# Approximate values from a learned model for known or invented materials (not first-principles results)

Rh$_2$Sb/H-terminated diamond(110) interface / ML-r2SCAN / interface energy 0.13 J/m²
Cd (space group I41/amd), dilute Bi solute / ML-r2SCAN / heat of solution from its element 0.44 eV